Machine-learning estimates, not calculations

HfO2 (Pca21), first-neighbour pair formed by one P atom in place of a host Hf atom and the Cu_i defect / surrogate HSE06 / binding energy (positive if they attract) (between neutral defects) 2.76 eV
HfZrO4 (Pc), Ag_Zr-Co_i complex, an ordered alloy / surrogate HSE06 / binding energy of the +1 complex 2.08 eV
cubic Y2O3, first-neighbour pair formed by interstitial N and Ge occupying one Y site / estimated HSE06 / binding energy of the pair in charge state -2 0.96 eV
diamond cubic silicon (Fd$\bar{3}$m), interstitial vanadium atom complexed with a substitutional sulfur atom / surrogate hybrid DFT (HSE06) / association energy for $\mathrm{S_{Si}}^{0}$ + $\mathrm{vanadium_{i}}^{0}$ -> ($\mathrm{S_{Si}}$-$\mathrm{vanadium_{i}}$)$^{0}$ (positive means attraction) 1.65 eV
alpha-quartz SiO2 (P3221), single S atom replacing O in the first coordination shell of Ca substituting for Si / ML-predicted HSE06 / charge-conserving binding energy for Ca_Si(0) + S_O(0) → Ca_Si–S_O(0) 3.74 eV
β-Ga2O3, Co at an interstitial site in the first coordination shell of Si substituting for Ga / ML-estimated HSE06 / binding energy for Si_Ga(+1) + Co_i(+1) → Si_Ga–Co_i(+2) -0.46 eV
bulk hexagonal BN, O atom occupying a N site next to a Cu interstitial / estimated HSE06 / binding energy for E_F pinned at mid-gap -0.78 eV
corundum (Al2O3), single I atom replacing O in the first coordination shell of a single N atom replacing O / ML-estimated HSE06 / binding energy (positive if they attract) (I_O(+1) + N_O(+3) → I_O–N_O(+4)) 0.17 eV